According to ML-r2SCAN+U, Rb3TeH7 (No. 127) (remark: without LO-TO splitting) has an ω_max(Γ) of 2307 1/cm.